* Sr8TeP2SN2 [P3m1], (11-21) surface plane, from the bulk band edges: ML-r2SCAN meta-GGA ionization potential 2.72 eV
* KBa2AlTe4 [Pnma], fluorine incorporated on the potassium sublattice (FK), in the growth that favours it most: ML-r2SCAN+rVV10 with HSE06 band edges (remark: further charges may be stable) formation energy with Fermi level in mid gap 0.95 eV
* amorphous As37Sb14Te34S15: ML-r2SCAN meta-GGA (remark: a learned potential made the glass) static dielectric constant 25.1
* lead hafnate/AgTa0.25Sb0.75O3 heterojunction on SrTi0.25Ge0.75O3(001): an ML model of a dielectric-dependent hybrid + SOC (remark: this method failed a lab check) electron barrier from the first layer into the second -1.35 eV
* YNb2Si2 [I4/mmm]: ML-r2SCAN meta-GGA plasma frequency 4.06 eV
* a-SiO2/a-HfO2 interface with Ba–Tl oxide interlayer (cation ratio 50:50): ML-r2SCAN meta-GGA (remark: a learned potential made the glass; this method failed a lab check; the HfO2 is largely crystalline) threshold shift -1.284 V
* GaAsP (56.25% P)/InAlP (18.75% In) heterojunction on GaAs(110): ML-HSE06 + SOC (remark: this method failed a lab check) electron barrier from the first layer into the second -0.21 eV
* KLi2AcSb2 [P-3m1]: ML-r2SCAN+rVV10 mean electron effective mass 0.58 electron masses